Estimates for ideal, clean interfaces

{"compound": "film of tetragonal PdHg(110) on trigonal MgCl2(0001)", "method": "estimated r2SCAN+rVV10", "remark": "this method failed a lab check: work of separation", "work of separation (WoS) [J/m2]": 0.2}
{"compound": "film of cubic Pd(100) on cubic GeTe(100)", "method": "estimated r2SCAN+rVV10", "remark": "this method failed a lab check: work of separation", "work of separation (WoS) [J/m2]": 2.85}